crystal, symmetry, system, functional, remark, result
film of Na(110) on SnO2(101), -, -, ML-r²SCAN+rVV10 with HSE06 band edges, -, electron barrier -0.51 eV
RbLiF2, C2/c, "(11-1) surface, from the bulk band edges", ML-DFT-r2SCAN, -, ionization potential 6.87 eV
Ti3IrS8, Imm2, -, ML-r²SCAN+rVV10, -, plasma frequency 1.58 eV
tetragonal NbP(001)/cubic PbSe(100) interface, -, -, ML-r²SCAN+rVV10 with HSE06 band edges, this method failed a lab check, electron barrier 0.07 eV
ZnGaON, "Pca2_1, no. 29", -, ML-DFT-r2SCAN, -, electronic permittivity 4.82
SrCdZn3Se5, "P2_13, no. 198", (110) facet, ML-r²SCAN+rVV10, -, surface energy 0.55 J/m²
InIrS3, "R-3, no. 148", In_{i} defect, ML-DFT-HSE06, further charges may be stable, transition level above valence band (+1/0) 1.51 eV
cubic PbTe(111)/cubic BAs(110) interface, -, -, ML-r²SCAN+rVV10 with HSE06 band edges, -, valence offset (film less substrate) 0.18 eV
KNaZrSe3, "C2/c, no. 15", -, ML-r²SCAN+rVV10, -, energy of formation -1.53 eV per atom
"cubic Ca3PN(110)/orthorhombic PbBr2(101) interface, lattice match 2", -, -, ML-r²SCAN+rVV10 with HSE06 band edges, -, valence offset (film less substrate) 3.20 eV
Pd3InTe, "Pnma, no. 62", (100) facet, ML-r²SCAN+rVV10, -, work function 4.70 eV
Ta3Sn/InP(100) interface, -, -, ML-r²SCAN with HSE06 band edges, this method failed a lab check, electron barrier 0.41 eV
SrLa2MnO6, "Pnma, no. 62", -, ML-r²SCAN+U, without LO-TO splitting, top optical phonon 697 cm⁻¹
Ca3Al2Ge3O12 garnet, -, Mg_{i} defect, "an ML model of the study of a defect (r²SCAN, against HSE06's band edges)", further charges may be stable, "defect's formation energy in mid-gap, under the growth that favours it 3.02 eV"
Sm2SnS5, "Pbam, no. 55", -, ML-r²SCAN+rVV10, -, energy of formation -1.72 eV per atom
amorphous Si49Al38Y13 oxynitride with 30% N, -, -, ML-DFT-r2SCAN, a learned potential made the glass, formation energy -2.49 eV/atom
MgSc2Se3S, "P1, no. 1", -, ML-DFT-r2SCAN, -, electronic permittivity 7.00
Hf5Sn3 on O-terminated diamond(001), -, -, ML-r²SCAN with HSE06 band edges, this method failed a lab check, electron barrier 2.84 eV
In0.5Ga0.5As0.5Sb0.5/AlP interface (substrate: InAs(001)), -, -, ML-HSE06 with spin–orbit coupling, this method failed a lab check, electron barrier from the first layer into the second 0.02 eV
film of Cu(111) on CaWO4(112), -, -, ML-r²SCAN+rVV10, this method failed a lab check, work of separation 0.65 J/m²
amorphous Sn32In29Ga21Si18 oxide, -, -, ML-r²SCAN+rVV10, a learned potential made the glass, Young's modulus 106 GPa
GaAs/Ga0.875Al0.125As interface (substrate: In0.25Ga0.75As(001)), -, -, ML-HSE06 with spin–orbit coupling, this method failed a lab check, hole barrier from the first layer into the second 0.07 eV
Hf-Nb-Ti-O glass (cation ratio Hf:Nb:Ti = 64:21:15), -, -, ML-r²SCAN with HSE06's shift, a learned potential made the glass; this method failed a lab check, estimated Tauc gap 4.26 eV
AgCd2InS4, "I-42m, no. 121", Mg_{In} defect, ML-DFT-HSE06, further charges may be stable, transition level above valence band (0/-1) 0.10 eV